# Neural-network predictions for materials that may not exist (not first-principles results)

When K5Bi4Si4O16F in P1 is calculated with ML-DFT-r2SCAN, the optical permittivity ε_opt is 3.15.
When tetragonal AlPd₂Sb in I4/mmm is calculated with ML-DFT-r2SCAN, the shear modulus G is 25.3 GPa.
We ran ML-MS2 on ZrTiTe2 in P-6m2 and found that its predicted band gap Eg is 0.00 eV.
When F on the Te site (FTe) in orthorhombic MgTe₂O₅ in Pbcn is calculated with ML-DD-RSH-CAM (remark: further charges may be stable), the transition level ε(0/-1) measured from the VBM is 1.26 eV.
When a cubic AgO₂(100) slab in Pa3̄ is calculated with ML-DFT-r2SCAN, the WF is 5.88 eV.
We ran ML-r²SCAN+rVV10 on Sr(111) on top of WSi-terminated W₅Si₃(110) (W5Si3 type) (remark: this method failed a lab check) and found that its ideal work of separation is 2.24 J/m2.
When non-crystalline Bi₀.₀₈Ag₀.₀₅Se₀.₈₇ is calculated with ML-r²SCAN+rVV10 (remark: a learned potential made the glass), the modulus of elasticity is 16.1 GPa.
We ran ML-r²SCAN+rVV10 on triclinic Sr₂B₂S₅ in P1 and found that its shear modulus G is 14.0 GPa.
When non-crystalline Zr₀.₅₄Y₀.₂₇La₀.₁₉O₁.₇₇ is calculated with ML-DFT-r2SCAN (remark: a learned potential made the glass), the εs is 22.9.
When a dilute Y solute in hexagonal Mg in P6₃/mmc is calculated with ML-DFT-r2SCAN, the ΔH_sol (elemental solute reference) is 0.15 eV.
When β-Al0.25In0.25Ga1.5O3/β-Al1.5In0.5O3 on β-Al1.5Ga0.5O3(−201) is calculated with an ML model of a dielectric-dependent hybrid + SOC (remark: this method failed a lab check), the band offset CBM(β-Al₁.₅In₀.₅O₃) − CBM(β-Al₀.₂₅In₀.₂₅Ga₁.₅O₃) is 0.88 eV.
We ran an ML model of the study of a defect (r²SCAN+rVV10, against HSE06's band edges, with one trapped carrier's self-interaction removed) on In on the Cd site (InCd) in monoclinic Be₃ZnCd₄S₈ in C2 (remark: further charges may be stable) and found that its ΔEf of the defect at midgap under optimal growth conditions for its formation is -0.06 eV.
When N on the O site (NO) in hexagonal Nb₂Ba₄O₉ in P6₃/m is calculated with ML-r²SCAN with HSE06 band edges (remark: further charges may be stable), the transition level ε(+1/0) measured from the VBM is 1.75 eV.
When P4/nmm SnO(001) on R-3m Bi2Te2S(0001) is calculated with ML-r²SCAN+rVV10 with HSE06 band edges, the band offset VBM(SnO) − VBM(Bi₂Te₂S) is 0.83 eV.
When As on Ge's site in Sr3Mn3Ge2PtO9 in P1 (in the growth that favours it most) is calculated with ML-r²SCAN with HSE06 band edges (remark: further charges may be stable), the energy of defect formation with the Fermi level at the gap centre is 1.23 eV.
When non-crystalline SiTaOxNy (Si:Ta = 86:14, O:N = 65:35) is calculated with an ML model of a learned potential, the density (d) is 3.42 g/cm^3.
When monoclinic Mo₂Cs₂O₇ in C2/m is calculated with ML-DFT-r2SCAN, the ΔHf is -2.25 eV per atom.
We ran ML-PBE0 on Ca3MgTi8F40 in Cm and found that its optical permittivity ε_opt is 2.07.
When tetragonal Co₂ScB₂ in I4/mmm is calculated with ML-DFT-r2SCAN, the plasma energy ħω_p is 4.99 eV.
We ran ML-HSE06 + SOC on Al0.75Ga0.25As0.0625Sb0.9375/Al0.625Ga0.375As0.6875Sb0.3125 on GaSb(110) (remark: this method failed a lab check) and found that its band offset VBM(Al₀.₇₅Ga₀.₂₅As₀.₀₆₂₅Sb₀.₉₃₇₅) − VBM(Al₀.₆₂₅Ga₀.₃₇₅As₀.₆₈₇₅Sb₀.₃₁₂₅) is 0.12 eV.
When the PbZr₀.₇₅Hf₀.₂₅O₃–LaAlO₃ heterointerface on a (001) PrScO₃ substrate is calculated with an ML model of a dielectric-dependent hybrid + SOC (remark: this method failed a lab check), the band offset CBM(LaAlO₃) − CBM(PbZr₀.₇₅Hf₀.₂₅O₃) is 1.18 eV.
When a tetragonal BiAu₇Cr(001) slab in P4mm is calculated with ML-DFT-r2SCAN, the surface energy γ is 0.66 J/m2.
We ran ML-DFT-r2SCAN on monoclinic TaBa₂YO₆ in Pc and found that its ε(0) is 33.0.
When the (130) surface of Hf3InC in Cmcm is calculated with ML-DFT-r2SCAN, the hydrogen adsorption energy calculated with the r²SCAN functional is -1.27 eV.
When CuAl₂/GaN(0001) is calculated with ML-r²SCAN with HSE06 band edges (remark: this method failed a lab check), the Schottky barrier height for electrons is 0.42 eV.
We ran ML-DFT-r2SCAN on a tetragonal Ti₂Ba₃O₇(213) slab in I4/mmm (from the bulk band edges) and found that its IP is 4.69 eV.
When the SrZr₀.₇₅Sn₀.₂₅O₃–LaScO₃ heterointerface on a (001) PbHfO₃ substrate is calculated with an ML model of a dielectric-dependent hybrid + SOC (remark: this method failed a lab check), the band offset CBM(LaScO₃) − CBM(SrZr₀.₇₅Sn₀.₂₅O₃) is 0.40 eV.
When Al0.5Ga0.5Sb/In0.375Ga0.625As0.3125Sb0.6875 on GaSb(001) is calculated with ML-HSE06 + SOC (remark: this method failed a lab check), the band offset CBM(In₀.₃₇₅Ga₀.₆₂₅As₀.₃₁₂₅Sb₀.₆₈₇₅) − CBM(Al₀.₅Ga₀.₅Sb) is -0.81 eV.
When a triclinic Na₂P₃H(12̄2) slab in P1̄ is calculated with ML-DFT-r2SCAN, the surface energy γ is 0.26 J/m2.
We ran ML-r²SCAN+rVV10 on bilayer Ti₂PSe₂ (remark: this method failed a lab check) and found that its W_sep is 0.374 J/m2.
When rock-salt KF(100)/PbFCl-type NdSF(001) is calculated with ML-r²SCAN+rVV10 (remark: this method failed a lab check), the ideal work of separation is 0.30 J/m2.
We ran ML-r²SCAN+rVV10 on the (01-11) surface of Er2PCl2 in P-3m1 and found that its surface energy γ is 0.48 J/m2.